Surrogate-model predictions

| Compound | Theory | Remark | Result |
|---|---|---|---|
| orthorhombic Ag₃Sn (001) deposited on orthorhombic VB (010) | ML-predicted r2SCAN+rVV10 | - | interface separation energy 3.03 J/m² |
| β′-TaRu (111) deposited on cubic HfW₂ (100) | ML-predicted r2SCAN+rVV10 | - | interface separation energy 5.55 J/m² |
| tetragonal WB (001) deposited on rhombohedral AlF₃ (01-12) | ML-predicted r2SCAN+rVV10 | this method failed a lab check: work of separation | interface separation energy 0.49 J/m² |
| Al (111) bonded to Li₃PO₄ (110) (lithiophosphate structure) | ML-predicted r2SCAN+rVV10 | this method failed a lab check: a work of adhesion's change between two substrates | work of interfacial separation per unit area 0.55 J/m² |